Machine-learning estimates, not calculations

Pm-3m LuPd(110) on Pbcn W2C(010)
functional: surrogate r2SCAN+rVV10
work of separation: 3.62 J/m²

Ir(111) on TiAl-ended Ti3AlN(001) (antiperovskite structure)
functional: surrogate r2SCAN+rVV10
remark: this method has passed no lab check, and failed one on pairs that react
work of separation: 5.02 J/m²

rhombohedral NaN3(01-12) with a cubic MgS(100) overlayer
functional: surrogate r2SCAN+rVV10
work of separation: 0.53 J/m²

tetragonal AuBr(001) with a tetragonal In(110) overlayer
functional: surrogate r2SCAN+rVV10
remark: this method failed a lab check: work of separation
work of separation: 0.3 J/m²

monoclinic NbAs2(10-1) with a tetragonal CoPt(001) overlayer
functional: surrogate r2SCAN+rVV10
work of separation: 3.03 J/m²

rhombohedral RbNdS2(10-11) with an orthorhombic NiSi(011) overlayer
functional: surrogate r2SCAN+rVV10
remark: this method failed a lab check: work of separation
work of separation: 0.93 J/m²

Im-3m Ta(110) on P6/mmm ZrB2(0001)
functional: surrogate r2SCAN+rVV10
work of separation: 6.22 J/m²

Im-3m Cs(100) on Pm-3m TbZn(111)
functional: surrogate r2SCAN+rVV10
work of separation: 0.78 J/m²

orthorhombic Ag2O3(010) with a tetragonal Pd4Se(100) overlayer
functional: surrogate r2SCAN+rVV10
remark: this method failed a lab check: work of separation
work of separation: 3.22 J/m²

trigonal La2O3(0001) with a monoclinic ZrMo2O8(20-1) overlayer
functional: surrogate r2SCAN+rVV10
work of separation: 1.5 J/m²

Ca(111) on TaN-ended TaN(10−11) (tungsten carbide structure)
functional: surrogate r2SCAN+rVV10
remark: this method has passed no lab check, and failed one on pairs that react
work of separation: 2.67 J/m²

rhombohedral PdCoO2(0001) with a cubic TbMg(110) overlayer
functional: surrogate r2SCAN+rVV10
work of separation: 5.62 J/m²

orthorhombic CoGe2(111) with a cubic Al(110) overlayer
functional: surrogate r2SCAN+rVV10
work of separation: 2.08 J/m²

rhombohedral B13C2(01-15) with a hexagonal Ta4AlC3(0001) overlayer
functional: surrogate r2SCAN+rVV10
work of separation: 4.47 J/m²

cubic Ge(111) with a cubic GeTe(100) overlayer
functional: surrogate r2SCAN+rVV10
work of separation: 1.28 J/m²

tetragonal VNi3(001) with an orthorhombic V2C(110) overlayer
functional: surrogate r2SCAN+rVV10
work of separation: 4.98 J/m²